Neural-network predictions for possibly hypothetical materials.

tetragonal Au6Zn (P4/mmm, tetragonal), neutral gold vacancy (V_Au), at the Au-rich extreme
functional: ML-r²SCAN
formation energy: 0.30 eV

cubic YPtSb (F-43m, cubic), oxygen on the antimony site (O_Sb)
functional: ML-r2SCAN with HSE06 band edges
remark: further charges may be stable
transition level above valence band (0/-1): 0.24 eV

tetragonal HoLu2O4I (I4/m, tetragonal)
functional: ML-r²SCAN
bulk modulus: 82 GPa

monoclinic Na16Hg3Te8 (Cm, monoclinic), tellurium vacancy (V_Te)
functional: ML-r2SCAN+rVV10 with HSE06 band edges
remark: further charges may be stable
transition level above valence band (0/-1): 1.71 eV

hexagonal ordered GaTe0.5Se0.5 (P-6m2, hexagonal)
functional: ML-r2SCAN+rVV10
hole mass: 0.283 m_e

monoclinic NiGeSe3 (C2, monoclinic)
functional: ML-r2SCAN and r2SCAN+rVV10
static dielectric constant: 10.9

orthorhombic UPdNi (Imma, orthorhombic)
functional: ML-r2SCAN, quasi-harmonic to first order
mean linear thermal expansion at 300 K by r2SCAN: 12.5 10⁻⁶/K

amorphous La–Zr–Ti–W–O (20.8 at.% La, 8 at.% Zr, 6.6 at.% Ti, 1.1 at.% W and 63.6 at.% O)
functional: ML-r²SCAN
remark: a learned potential made the glass
static dielectric constant: 24.4

Ga0.75In0.25As/In0.4375Al0.125Ga0.4375As heterostructure on In0.05Ga0.95As(001)
functional: ML-HSE06+SOC
remark: this method failed a lab check
hole barrier from the first layer into the second: 0.01 eV

BiOCl (001) (P4/nmm) on RbAgO (100) (I4/mmm), coincidence cell 2
functional: ML-r2SCAN+rVV10 with HSE06 band edges
valence offset (film less substrate): -3.02 eV

phosphorene monolayer on a RuO2 (110) electrode
functional: ML-r2SCAN+rVV10 with HSE06 band edges
remark: this method failed a lab check
electron barrier: 0.35 eV

tetragonal Ni4AgAu (P4mm, tetragonal)
functional: ML-r²SCAN
resistivity at 300 K: 5.1 μΩ cm